{"compound": "film of P4/mbm Hf3Ge2 (100) on P63mc zinc oxide (10-10)", "method": "ML-r²SCAN+rVV10", "remark": "this method failed a lab check", "interfacial work of separation [J m-2]": 2.75}
{"compound": "monoclinic Li5CoS4", "space_group": "P2/c", "method": "ML-r²SCAN", "bulk modulus B0 [GPa]": 40.4}
{"compound": "CaSnO3", "space_group": "I4/m", "system": "(101) surface", "method": "ML-r²SCAN", "ionization potential [eV]": 5.67}
{"compound": "orthorhombic Sr2RhCoO2", "space_group": "Pmmm", "method": "ML-r²SCAN", "bulk modulus B0 [GPa]": 101}
{"compound": "1L zirconium diselenide/cobalt (0001) interface", "method": "ML-r²SCAN+rVV10", "energy per unit area to separate the interface into unrelaxed slabs [J m-2]": 1.23}
{"compound": "monoclinic Ag3GaSe3", "space_group": "P21/c", "method": "ML-r²SCAN+rVV10", "mh* [mₑ]": 0.81}
{"compound": "monoclinic Ba2LuAg5S6", "space_group": "C2/m", "method": "ML-r²SCAN", "formation energy per atom [eV per atom]": -1.22}
{"compound": "1L bismuth oxybromide/indium (101) interface", "method": "ML-r²SCAN+rVV10 with HSE06 band edges", "remark": "this method failed a lab check", "electron Schottky barrier [eV]": -0.40}
{"compound": "Cd3Ti on an alumina substrate", "method": "ML-r²SCAN", "remark": "a learned potential made the glass", "work per unit area to separate the interface without relaxation [J m-2]": 0.98}
{"compound": "orthorhombic NdPS", "space_group": "Pnma", "system": "O_i center, in the growth that favours it most", "method": "ML-r²SCAN with HSE06 band edges", "remark": "further charges may be stable", "formation energy ΔEf with the Fermi level at the center of the bandgap [eV]": 2.22}
{"compound": "monoclinic LiBaB3S6", "space_group": "Cc", "method": "ML-r²SCAN", "low-frequency dielectric constant": 7.0}
{"compound": "GaGeSe", "space_group": "R-3m", "method": "ML-r²SCAN", "ε_inf": 8.8}